At the ML-DFT-HSE06 level, the (001) facet of Cs2 Cu3 O12 Se4 (space group P-1) (from the bulk band edges) shows an E_vac − E_VBM of 6.43 eV.
According to ML-r²SCAN+rVV10, amorphous Sn0.42In0.36Zn0.15Al0.07O1.64 (remark: a learned potential made the glass) has a Young's modulus (Y) of 117 GPa.
According to ML-r²SCAN+rVV10, the (001) facet of Bi1 Mg2 Sc2 (space group I4/mmm) has a vacuum work function of 3.64 eV.
According to ML-DFT-HSE06, Ga vacancy in GaSi2As (space group Pmn21) (remark: further charges may be stable) has a trap level E_t − E_v (1−/0) of 0.29 eV.
At the ML-DFT-r2SCAN level, Ir1 Ni1 Zr1 (space group P63/mmc) shows an incompressibility of 213 GPa.
At the ML-r²SCAN+rVV10 level, bilayer MoBr3 (remark: this method failed a lab check) shows a work of adhesion of 0.212 J/m².
According to ML-r²SCAN and r²SCAN+rVV10, Ca5 Li2 S8 Se1 Si1 Zn1 (space group C2) has a static dielectric constant ε_0 of 12.5.
At the ML-r²SCAN+rVV10 with HSE06 band edges level, a SrF2(111) (Fm-3m)/HfO2(11-1) (P21/c) junction shows a ΔE_v (SrF2 relative to HfO2) of -2.78 eV.
According to ML-r²SCAN+rVV10, P42/mcm AgTaF6(001) on P42/mmc PtS(101) (remark: this method failed a lab check) has an interfacial work of separation of 0.68 J/m².
At the ML-r²SCAN+rVV10 level, Ca1 S6 Y2 Zr1 (space group C2/m) shows an electron effective mass of 0.79 m_0.
According to ML-DFT-r2SCAN, Sr2Pd3Fe2As (space group P-6m2) has an ω_p of 2.70 eV.
At the ML-DFT-r2SCAN level, TiZnSnMo3Ru2 (space group C2/m) shows a predicted band-gap energy of 0.00 eV.
At the ML-r²SCAN+rVV10 with HSE06 band edges level, P63/mmc NiSb(10-10) on F-43m BeS(110) (remark: this method failed a lab check) shows an E_c − E_F at the interface of 1.84 eV.
According to ML-DFT-r2SCAN, B1 Co1 Ga1 (space group I4/mmm) has an incompressibility of 177 GPa.
According to ML-DFT-r2SCAN, Ca1 Ni7 Y3 Zn7 (space group Pma2) has an incompressibility of 102 GPa.
At the ML-r²SCAN+U level, Cl6 Co1 V1 (space group R-3) (calculated at 300 K) shows an isotope-pure lattice thermal conductivity (LTC) of 3.18 W/(m K).
According to ML-DFT-r2SCAN, a Cr3Si contact on AlSb(110) has an interfacial energy per unit area (γ_int) of 2.02 J/m².
At the ML-DFT-r2SCAN level, CoP4 (space group P21/c) shows a predicted band-gap energy of 0.00 eV.
At the ML-DFT-r2SCAN level, Be7 Li1 N5 (space group P63/mmc) shows a rigidity modulus of 157 GPa.
At the ML-r²SCAN with hybrid band edges level, a-In0.5Ta0.5O1.71N0.19/GaN (remark: a learned potential made the glass; this method failed a lab check) shows an electron tunneling barrier of 0.22 eV.
According to ML-r²SCAN with HSE06 band edges, aluminum on the zinc site (AlZn) in Be3 Se4 Zn1 (space group P-43m) (remark: further charges may be stable) has a trap level E_t − E_v (0/1+) of 3.41 eV.
At the ML-DFT-r2SCAN level, Sn in Ag at 650 K shows a grain-boundary segregation free energy ΔG_seg of -0.14 eV.
According to ML-DFT-HSE06, P vacancy in Al2AsP (space group Pmc21) (remark: further charges may be stable) has a trap level E_t − E_v (1−/0) of 1.53 eV.
According to ML-r²SCAN with HSE06 band edges, Si on Al's site in Ag2Al2TeS3 (space group C2) (in the growth that favours it most) (remark: further charges may be stable) has a midgap formation energy of 0.59 eV.
At the ML-r²SCAN on a learned potential's paths level, vacancy-mediated fluorine self-diffusion in Bi2 F2 O9 Rb2 S3 (space group Cm) (ion charge: -1, path: the easiest) shows an activation energy for migration of 0.45 eV.
According to an ML model of a learned potential, amorphous Ge0.35As0.19Se0.46 has a density of 4.50 g/cc.
At the ML-r²SCAN+rVV10 with HSE06 band edges level, monolayer GeS on an Y(0001) electrode (remark: this method failed a lab check) shows an E_c − E_F at the interface of 1.15 eV.
According to ML-DFT-r2SCAN, As2 Cd2 Se2 Sr3 (space group C2) has a clamped-ion dielectric permittivity ε(∞) of 7.52.
At the ML-r²SCAN+rVV10 level, amorphous La0.5Si0.38Pb0.12O1.63 (remark: a learned potential made the glass) shows an energy of formation of -3.29 eV per atom.
According to ML-DFT-r2SCAN, Ba2 Mg1 O6 U1 (space group P21/c) has a static dielectric constant ε_0 of 16.2.
At the ML-r²SCAN+rVV10 level, an YPt2(100) (Fd-3m)/ThOTe(001) (P4/nmm) stack (remark: this method failed a lab check) shows an interfacial work of separation of 1.27 J/m².
At the ML-DFT-PBEsol level, As2 Ni2 Sr1 (space group P21/c) shows a ρ(300 K) of 47 uOhm cm.